Machine-learning estimates, not calculations

| formula | theory | remark | interfacial work of separation [J m⁻²] |
|---|---|---|---|
| Pt3Sn(111) coating on Na2O(111) (antifluorite structure) | estimated r2SCAN+rVV10 | this method failed a lab check: a work of adhesion's change between two substrates | 0.8 |
| TeO3(01-12) grown on BeS(110) | estimated r2SCAN+rVV10 | - | 1.6 |
| Cu3Al(100) grown on Ni2Si(101) | estimated r2SCAN+rVV10 | - | 3.5 |
| ZnSnP2(110) grown on NaBr(110) | estimated r2SCAN+rVV10 | - | 0.6 |
| Mo(110) grown on Sc2C(10-10) | estimated r2SCAN+rVV10 | - | 2.9 |
| Pnma LaGaO3(100) on I4mm BaSrTi2O6(100) [perovskite (110)] | estimated r2SCAN+rVV10 | - | 2.8 |
| Y(0001) coating on ZrN(001) (rock salt structure) | estimated r2SCAN+rVV10 | this method has passed no lab check, and failed one on pairs that react | 2.4 |
| TiB2(0001) grown on Cr3C(010) | estimated r2SCAN+rVV10 | - | 6.9 |
| AgScO2(0001) grown on CaO2(001) | estimated r2SCAN+rVV10 | - | 0.9 |
| Pm-3m SmRh(100) on F-43m BAs(110) | estimated r2SCAN+rVV10 | this method failed a lab check: work of separation | 3 |
| Zn(0001) on Si-ended CoSi(111) (FeSi structure) | estimated r2SCAN+rVV10 | this method has passed no lab check, and failed one on pairs that react | 2.4 |
| Pm-3m VIr3(110) on Fm-3m NaF(100) | estimated r2SCAN+rVV10 | this method failed a lab check: work of separation | 0.7 |
| Na4OI2(001) grown on SrCeN2(10-14) | estimated r2SCAN+rVV10 | - | 0.4 |
| ZnWO4(111) grown on PbTe(110) | estimated r2SCAN+rVV10 | - | 0.5 |
| NaI(110) grown on PdS(110) | estimated r2SCAN+rVV10 | - | 0.4 |
| HfN(100) grown on ZrH2(101) | estimated r2SCAN+rVV10 | - | 1.7 |
| RuO2(101) grown on Sr3P2O8(0001) | estimated r2SCAN+rVV10 | this method failed a lab check: work of separation | 0.7 |
| BeTe(110) grown on InP(100) | estimated r2SCAN+rVV10 | - | 1 |
| LuRh2(110) grown on CaCl2(110) | estimated r2SCAN+rVV10 | this method failed a lab check: work of separation | 0.8 |
| TiSi2(010) [Cmcm] grown on HoMg(100) | estimated r2SCAN+rVV10 | - | 3.1 |
| WN(0001) grown on Ti2InN(0001) | estimated r2SCAN+rVV10 | - | 6.9 |
| Fm-3m Ag(110) on C2/m Gd3BiO3(100) | estimated r2SCAN+rVV10 | this method failed a lab check: work of separation | 1.2 |
| Mo3Si(100) grown on SiC2N4(100) | estimated r2SCAN+rVV10 | this method failed a lab check: work of separation | 2 |
| Fd-3m LaRu2(111) on P63/mmc Ti(0001) | estimated r2SCAN+rVV10 | - | 3.4 |